Estimates, from a fitted model

ML-estimated average volume per atom [Å³]
LaHoSe3 (Cmcm) | 26.5
N4H16CuP4O8Cl2 | 10.35
MnAg2Ge2 | 17.26
Sc6GeSe4 | 20.4
TlBiO3 | 15.20
Ta3Ag3H2C2Cl24 | 24.4
monoclinic Na2SbF5 (sodium pentafluoroantimonate) (#14) | 14.99
Ba3O6RhYb | 16.04
Ca5Cd2Ru4O2 | 19.39
Be2Au0.75B0.25O3F | 10.93
Ti5.04Si2.44Al0.4888Ga0.0312 | 15.66
Ca5GaSb2H15Br4 | 16.82
PH5AuC5BrO | 13.48
Tm3Co29Si4Au10 | 13.45
C3I4InO4Sr3 | 25.5
Sr3CaMn2Si3O12 | 13.34
ZnFe4CuS8 | 17.04
Ba2CeNbO6 | 15.80
Gd4Si3Se12 | 25.2
KVI3F5 | 23.4
monoclinic SnRu2Cs5Cl6Cu5 (#14) | 27.8
Al2MnNi5 | 12.05
ordered Hg0.125Zn0.875O | 12.49
ReCl5O3 | 23.1